Estimated by a model fitted to DFT

estimated HSE predicts that Hf on Ge's site next to P on Si's site in zinc-blende SiGe (F-43m) (an ordered alloy) has a binding energy for p-type limit, E_F = E_v (positive means attraction) of 0.38 eV.
ML-estimated r²SCAN gives Hf diffusing interstitially in 4H-SiC (doubly positive) a migration barrier of 2.38 eV.
surrogate HSE predicts that the complex formed by a Hf monovacancy and a Hf monovacancy in m-HfO2 (remark: shallow levels aren't counted) has a (-2/-3) triple acceptor level above the valence band of 2.19 eV.
ML-predicted HSE predicts that N on O's site next to Na on Zn's site in InGaZnO4 (P2/m) (an ordered alloy) (remark: shallow levels aren't counted) has a (-1/-2) double acceptor level above the valence band of 2.81 eV.
ML-HSE gives the complex formed by the Co interstitial and a Nb dopant on a Zr site in m-ZrO2 a binding energy for E_F = E_v + E_g/2 (positive means attraction) of -0.11 eV.
ML-HSE predicts that Te on O's site next to Zn on In's site in bixbyite In2O3 (Ia-3) (remark: shallow levels aren't counted) has a (+5/+3) transition level above the valence band of 1.1 eV.
ML-predicted HSE gives the complex formed by the Co interstitial and a Te dopant on an O site in alpha-Al2O3 a binding energy for Te_O (q = 0) + Co_i (q = 0) ⇌ (Te_O-Co_i) (q = 0) (positive means attraction) of 0.65 eV.
ML-predicted r²SCAN gives V_Sc-mediated Ag_Sc diffusion in bixbyite Sc2O3 (net charge -4) a migration barrier of 2.33 eV.
surrogate HSE gives B on Ga's site next to interstitial C in wurtzite GaN (P63mc) a binding energy for B_Ga (q = 0) + C_i (q = +2) ⇌ (B_Ga-C_i) (q = +2) (positive means attraction) of 2.25 eV.
surrogate HSE predicts that the complex formed by the Cr interstitial and a Fe dopant on a Ga site in β-Ga2O3 (remark: shallow levels aren't counted) has a (+3/+2) triple donor level above the valence band of 1.36 eV.
ML-predicted HSE predicts that the complex formed by the C interstitial and a Hf dopant on a Si site in β-Si3N4 has a binding energy for Hf_Si (q = 0) + C_i (q = +2) ⇌ (Hf_Si-C_i) (q = +2) (positive means attraction) of 0.62 eV.
estimated HSE gives the complex formed by the Cr interstitial and a Si dopant on a Zr site in monoclinic ordered Hf0.5Zr0.5O2 (Pc, no. 7) (alloy in an ordered configuration) a binding energy for Si_Zr (q = 0) + Cr_i (q = +4) ⇌ (Si_Zr-Cr_i) (q = +4) (positive means attraction) of 1.92 eV.